Estimated by a model fitted to DFT

When a film of Pt(110) (Fm-3m) on NiSb(10-11) (P6<sub>3</sub>/mmc) is calculated with ML-r2SCAN+rVV10, the work of separation W<sub>sep</sub> is 3.55 J/m².
When a film of SrY<sub>2</sub>O<sub>4</sub>(100) (Pnma) on InVO<sub>4</sub>(010) (Cmcm) is calculated with ML-r2SCAN+rVV10, the work of separation W<sub>sep</sub> is 0.76 J/m².
When a film of PdCoO<sub>2</sub>(0001) (R-3m) on NdPdBi(110) (F-43m) is calculated with ML-r2SCAN+rVV10 (remark: this method failed a lab check: work of separation), the work of separation W<sub>sep</sub> is 3.45 J/m².
When a film of CoPt(101) (P4/mmm) on V<sub>3</sub>S(101) (I-42m) is calculated with ML-r2SCAN+rVV10, the work of separation W<sub>sep</sub> is 3.77 J/m².
When a film of Pd<sub>3</sub>S(001) (Cmcm) on LaZn(110) (Pm-3m) is calculated with ML-r2SCAN+rVV10, the work of separation W<sub>sep</sub> is 3.45 J/m².
When Pm-3m NbRh3(111) on P63/mmc Dy(0001) is calculated with ML-r2SCAN+rVV10, the work of separation W<sub>sep</sub> is 3.89 J/m².
When Pnma Ni3B(010) on P63mc BeO(10-10) is calculated with ML-r2SCAN+rVV10 (remark: this method failed a lab check: work of separation), the work of separation W<sub>sep</sub> is 1.95 J/m².
When a film of NiSb<sub>2</sub>(101) (Pnnm) on CuI(110) (F-43m) is calculated with ML-r2SCAN+rVV10 (remark: this method failed a lab check: work of separation), the work of separation W<sub>sep</sub> is 0.6 J/m².
When the WB(110)–Sb(0001) interface is calculated with ML-r2SCAN+rVV10 (remark: this method has passed no lab check, and failed one on pairs that react), the work of separation W<sub>sep</sub> is 1.04 J/m².
We ran ML-r2SCAN+rVV10 on a film of PdGa(110) (P2<sub>1</sub>3) on Ba<sub>2</sub>ZrS<sub>4</sub>(001) (I4/mmm) (remark: this method failed a lab check: work of separation) and found that its work of separation W<sub>sep</sub> is 0.99 J/m².
When the CaF<sub>2</sub>(110)–AgMg(110) interface is calculated with ML-r2SCAN+rVV10 (remark: this method failed a lab check: a work of adhesion's change between two substrates), the work of separation W<sub>sep</sub> is 0.65 J/m².
We ran ML-r2SCAN+rVV10 on P4/mmm CuAu(001) on R-3c NdAlO3(11-20) (remark: this method failed a lab check: work of separation) and found that its work of separation W<sub>sep</sub> is 1.35 J/m².
We ran ML-r2SCAN+rVV10 on P-31m PbSb2O6(11-20) on Fm-3m HfO2(111) and found that its work of separation W<sub>sep</sub> is 1.78 J/m².
We ran ML-r2SCAN+rVV10 on a film of Th(100) (Fm-3m) on MoO<sub>2</sub>(001) (P4<sub>2</sub>/mnm) and found that its work of separation W<sub>sep</sub> is 3.58 J/m².
We ran ML-r2SCAN+rVV10 on Fm-3m Au(100) on P21/c MoO2(010) and found that its work of separation W<sub>sep</sub> is 0.67 J/m².
We ran ML-r2SCAN+rVV10 on a film of Er(0001) (P6<sub>3</sub>/mmc) on TiTc(110) (Pm-3m) and found that its work of separation W<sub>sep</sub> is 3.62 J/m².
When a film of Ti<sub>3</sub>Se<sub>4</sub>(10-10) (P6<sub>3</sub>/m) on LiTl(110) (Pm-3m) is calculated with ML-r2SCAN+rVV10, the work of separation W<sub>sep</sub> is 1.14 J/m².
When a film of Ir<sub>2</sub>Si(001) (Pnma) on HfRu(111) (Pm-3m) is calculated with ML-r2SCAN+rVV10, the work of separation W<sub>sep</sub> is 4.79 J/m².
We ran ML-r2SCAN+rVV10 on Pm-3m YbIn(100) on Pm-3m ErMg(111) and found that its work of separation W<sub>sep</sub> is 2.37 J/m².
We ran ML-r2SCAN+rVV10 on a film of Sr<sub>2</sub>Sn(001) (Pnma) on Sr<sub>2</sub>Si(001) (Pnma) and found that its work of separation W<sub>sep</sub> is 1.35 J/m².
When Fm-3m VN(100) on Fm-3m KCl(110) is calculated with ML-r2SCAN+rVV10 (remark: this method failed a lab check: work of separation), the work of separation W<sub>sep</sub> is 0.37 J/m².
We ran ML-r2SCAN+rVV10 on a film of ZrTe<sub>3</sub>(10-1) (P2<sub>1</sub>/m) on PtSn(10-10) (P6<sub>3</sub>/mmc) and found that its work of separation W<sub>sep</sub> is 0.88 J/m².
We ran ML-r2SCAN+rVV10 on a film of Ru(10-10) (P6<sub>3</sub>/mmc) on NdS(100) (Fm-3m) and found that its work of separation W<sub>sep</sub> is 2.96 J/m².
We ran ML-r2SCAN+rVV10 on a film of RbLaSe<sub>2</sub>(10-14) (R-3m) on LaTaO<sub>4</sub>(001) (P2<sub>1</sub>/c) and found that its work of separation W<sub>sep</sub> is 0.65 J/m².
When Cmcm ZrSi(111) on I41/a CaWO4(001) is calculated with ML-r2SCAN+rVV10 (remark: this method failed a lab check: work of separation), the work of separation W<sub>sep</sub> is 0.96 J/m².
When a film of KCl(100) (Fm-3m) on Ba<sub>3</sub>Nb<sub>2</sub>O<sub>8</sub>(0001) (R-3m) is calculated with ML-r2SCAN+rVV10, the work of separation W<sub>sep</sub> is 0.38 J/m².
When a film of CaP(10-10) (P-62m) on ThOS(001) (P4/nmm) is calculated with ML-r2SCAN+rVV10, the work of separation W<sub>sep</sub> is 0.88 J/m².
We ran ML-r2SCAN+rVV10 on the Pd<sub>2</sub>Si(10−11)–In(101) interface (remark: this method has passed no lab check, and failed one on pairs that react) and found that its work of separation W<sub>sep</sub> is 1.94 J/m².
When a film of Ca<sub>2</sub>SiO<sub>4</sub>(100) (Pnma) on BeS(110) (F-43m) is calculated with ML-r2SCAN+rVV10, the work of separation W<sub>sep</sub> is 1.64 J/m².
When a film of HfH<sub>2</sub>(101) (I4/mmm) on Ag<sub>3</sub>Sn(001) (Pmmn) is calculated with ML-r2SCAN+rVV10, the work of separation W<sub>sep</sub> is 1.74 J/m².
When a film of Cu(100) (Fm-3m) on RbCl(100) (Fm-3m) is calculated with ML-r2SCAN+rVV10 (remark: this method failed a lab check: work of separation), the work of separation W<sub>sep</sub> is 0.36 J/m².
We ran ML-r2SCAN+rVV10 on a film of K(110) (Im-3m) on Ta<sub>3</sub>B<sub>2</sub>(100) (P4/mbm) and found that its work of separation W<sub>sep</sub> is 0.93 J/m².